formula & space group & system & method & remark & result \\
\hline
Nd(0001)/Ba$_{2}$PbO$_{4}$(001) & - & - & ML-r²SCAN+rVV10 with HSE06 band edges & this method failed a lab check; 4f levels left out & electron barrier -0.31 eV \\
Sn$_{2}$Zr$_{2}$Er$_{3}$Se$_{6}$ & #76 & - & ML-r²SCAN+rVV10, quasi-harmonic to first order & - & mean linear thermal expansion at 300 K by r2SCAN 10.8 10⁻⁶/K \\
Ca$_{0.5}$Ba$_{0.5}$TiO$_{3}$/NaNbO$_{3}$ heterojunction, pseudomorphic on LaAlO$_{3}$(001) & - & - & an ML model of a dielectric-dependent hybrid+SOC & this method failed a lab check & electron barrier from the first layer into the second -0.31 eV \\
Mn$_{2}$HgTe$_{3}$ & #36 & Te$_{Mn}$ & ML-r²SCAN+rVV10 with HSE06 band edges & further charges may be stable & transition level above valence band (+1/0) 0.43 eV \\
(010) Zn$_{2}$MoB$_{4}$ surface & #71 & - & ML-r2SCAN & - & work function 4.30 eV \\
SiO$_{2}$/HfO$_{2}$ (amorphous, oxide dipole layer with Pm/Ra = 50/50) & - & - & ML-r2SCAN & a learned potential made the glass; this method failed a lab check; the HfO2 is largely crystalline & threshold shift -0.862 V \\
SnO$_{2}$(110)–CoAl(110) interface & - & - & ML-r²SCAN+rVV10 & this method failed a lab check & work of separation 1.99 J/m² \\
Ca$_{2}$BN$_{2}$F & #62 & - & ML-r2SCAN & - & mean electron mass 0.65 m_e \\